Surrogate-model predictions

zinc-blende GaAs (F-43m), nearest-neighbour pair of the Be_Ga substitutional defect and Cl at an interstitial site by surrogate HSE06 => fixed-charge binding energy for Be_Ga(-1) + Cl_i(0) → Be_Ga–Cl_i(-1) 0.45 eV
β-Ga2O3 (C2/m), complex of a beryllium atom occupying a gallium site and a Be_i interstitial by estimated HSE06 => binding energy associated with Be_Ga(0) + Be_i(+2) → Be_Ga–Be_i(+2) 0.66 eV
wurtzite GaN, extra Be atom between lattice sites with the N monovacancy as its nearest neighbour by surrogate HSE06 => neutral-state association energy 2.69 eV
monoclinic HfO2 (P21/c), Fe on Hf's site next to interstitial vanadium (V, which isn't a vacancy) by ML-HSE06 => E_bind (positive means attraction) for Fermi level in the middle of the gap 1.76 eV
silicon, 1NN complex of Ag at a site normally held by Si with the Cu_i defect by ML-estimated HSE06 => association energy for Ag_Si(-1) + Cu_i(0) → Ag_Si–Cu_i(-1) 1.27 eV
4H-SiC, first-neighbour pair formed by the C monovacancy and the P-on-C substitution by estimated HSE06 => reaction energy gain for P_C(+1) + v_C(0) → P_C–v_C(+1) 0.73 eV
monoclinic ZrO2, vacancy on the Zr sublattice next to Sc occupying one Zr site by ML-predicted HSE06 => binding energy (positive if they attract) (Sc_Zr(-1) + v_Zr(-2) → Sc_Zr–v_Zr(-3)) -0.06 eV
zinc-blende InP, Sn_In-N_i pair by ML-HSE06 => binding energy when E_F lies at the valence band's top -0.22 eV
SiGe, ordered as zinc blende (the real alloy is random), P_Ge substitution beside a Cd_Ge substitution by ML-predicted HSE06 => binding energy for Cd_Ge(-1) + P_Ge(+1) → Cd_Ge–P_Ge(0) 0.55 eV
germanium, Ag on Ge's site next to Ga on Ge's site by ML-predicted HSE06 => binding energy with the Fermi level at the valence band's top 0.55 eV
tetragonal SrTiO3, Zn_Sr-Zn_Sr complex by estimated HSE06 => binding energy with pair and constituents neutral 0.14 eV
zinc-blende CdTe, Sc on the Cd site next to a H atom at an interstitial site by ML-HSE06 => neutral complex dissociation energy 1.01 eV
2H-AlN, complex of Ba in place of one Al atom and a Cd_Al substitution by ML-HSE06 => binding energy of the neutral pair 0.82 eV
HfZrO4 (Pc), nearest-neighbour pair of the Sc_Hf substitutional defect and Na at a site normally held by Zr, an ordered alloy by ML-estimated HSE06 => binding energy (positive if they attract) (Fermi level at the conduction band's bottom) -0.39 eV
bixbyite In2O3, F_O-Cu_i pair by estimated HSE06 => binding energy (Fermi level at mid-gap) -0.44 eV
rock-salt MgO, Be on Mg's site next to interstitial Be by ML-HSE06 => pair binding energy at total charge +2 1.06 eV